Surrogate-model predictions

{"compound": "4H-silicon carbide", "system": "beryllium–palladium defect pair (Be_Si–Pd_Si)", "method": "ML-hybrid DFT (HSE06)", "binding energy for neutral defects (energy cost of separating the pair) [eV]": 0.84}